Machine-learning estimates for known or invented materials (not calculations):

| Crystal | Symmetry | Method | Hole Frohlich coupling |
|---|---|---|---|
| EuTiSbO6 | P312 | ML-r²SCAN | 3.8 |